Q: What does ML-r²SCAN give for the (11-1) surface of Fe15Pt40In (P1)?
A: The WF is 5.09 eV.

Task: estimate the ML-r2SCAN+rVV10 result for the (100) monoclinic Ba1 Cu2 F7 surface (C2/c, #15).
Answer: WF 6.86 eV

Q: What does ML-r²SCAN give for the (11-21) surface of Ti2CrSi6 (P6222)?
A: The WF is 4.30 eV.

Task: estimate the ML-r²SCAN result for the (210) surface of Ti3Ge2 (P4/mbm).
Answer: WF 4.19 eV

Task: estimate the ML-r²SCAN result for the (10-10) hexagonal Sb1 Se1 surface (P6₃/mmc, #194).
Answer: WF 4.48 eV

Q: What does ML-r²SCAN give for the (10-12) hexagonal Si3 Ti1 Zr5 surface (P6₃/mcm, #193)?
A: The WF is 3.71 eV.

Task: estimate the ML-r²SCAN result for the (001) monoclinic C1 Ga1 Sr1 surface (C2/m, #12).
Answer: WF 2.85 eV

Q: What does ML-r²SCAN give for the (0001) rhombohedral Ga7 Rb1 surface (R-3m, #166)?
A: The WF is 2.34 eV.